Surrogate-model predictions

The Be interstitial and Ga on the Si sublattice side by side in silicon was studied in surrogate HSE06 (remark: shallow levels aren't counted), where its transition level above valence band (+1/-1) equals 1.08 eV.
Within estimated HSE06, a complex of substitutional Ge on the Zn sublattice and a C atom at an interstitial site in wurtzite ZnO (remark: shallow levels aren't counted) is found to have a transition level above valence band (+4/+3) of 0.19 eV.
Within surrogate HSE06, the first-neighbour pair formed by one Ag atom in place of a host Hf atom and Mg on the Hf sublattice in HfO2 [Pca21] (remark: shallow levels aren't counted) is found to have a transition level above valence band (-4/-5) of 2.36 eV.
Pd migration by the interstitial mechanism in In2O3 [Ia-3] (bixbyite, charge +3) was studied in estimated r2SCAN, where its migration barrier equals 1.37 eV.
The C_N-F_N pair in h-BN [P63/mmc] was studied in ML-predicted HSE06, where its binding energy evaluated at mid-gap equals 2.67 eV.
A complex of Al replacing a Ga atom and interstitial Fe in monoclinic Ga2O3 was studied in surrogate HSE06, where its fixed-charge binding energy (q = +2) equals 0 eV.
B on C's site next to O on Si's site in 4H-SiC [P63mc] was studied in estimated HSE06, where its binding energy of the 0 complex equals 2.23 eV.
The Li_Al-O_i pair in α-Al2O3 was studied in ML-HSE06, where its energy lowering upon pairing, Li_Al(+1) + O_i(+1) → Li_Al–O_i(+2) equals 1.48 eV.
Within ML-HSE06, B substituting for Zr immediately neighbouring Ge on the Zr sublattice in monoclinic ZrO2 [P21/c] (remark: shallow levels aren't counted) is found to have a ε(+1/0) − E_V of 0.89 eV.
Within ML-HSE06, Se migration by the interstitial mechanism in AlN [P63mc] (wurtzite, charge 0) is found to have a migration enthalpy of 1.28 eV.
A Sc atom occupying a Ga site beside an Ag_Ga substitution in wurtzite GaN was studied in ML-predicted HSE06, where its binding energy of the complex formed via Ag_Ga(-1) + Sc_Ga(0) → Ag_Ga–Sc_Ga(-1) equals 0.09 eV.
Within ML-HSE06, Ge on Ga's site next to interstitial Li in zinc-blende GaAs is found to have a pair binding energy (Ge_Ga(+1) + Li_i(+1) + 2 e⁻ → Ge_Ga–Li_i(0)) of -0.08 eV.